Estimates from a network trained on simulations for known or invented materials:

formula; theory; remark; n-type Schottky barrier height [eV]
Pd2Ge on AlGaN2(10-10); ML-r2SCAN with HSE06 band edges; this method failed a lab check; 2.13
Sm on InAlAs2(110); ML-r2SCAN with HSE06 band edges; "this method failed a lab check; 4f levels left out"; 0.32
BaGe₆/Si (100) Schottky junction, with segregated Er; ML-r2SCAN with HSE06 band edges; "this method failed a lab check; 4f levels left out"; 0.24
Y/O-terminated diamond (110) Schottky junction; ML-r2SCAN with HSE06 band edges; this method failed a lab check; 3.69
GdSi/Ge (111) Schottky junction; ML-r2SCAN with HSE06 band edges; "this method failed a lab check; 4f levels left out"; 0.43
YIn/c-BN (001) Schottky junction; ML-r2SCAN with HSE06 band edges; this method failed a lab check; 3.37
ErSb/Si (100) Schottky junction; ML-r2SCAN with HSE06 band edges; "this method failed a lab check; 4f levels left out"; 0.30
Zr₅Si₃/F-terminated diamond (100) Schottky junction; ML-r2SCAN with HSE06 band edges; this method failed a lab check; 0.43
Y2C on α-Ga2O3(11-20); ML-r2SCAN with HSE06 band edges; this method failed a lab check; 0.23
Zr₅Si₃/ZnO (101̄0) Schottky junction; ML-r2SCAN with HSE06 band edges; this method failed a lab check; -0.20
NbGe₂/GaP (100) Schottky junction; ML-r2SCAN with HSE06 band edges; this method failed a lab check; 1.18
CaAu5 on AlGaN2(10-10); ML-r2SCAN with HSE06 band edges; this method failed a lab check; 1.90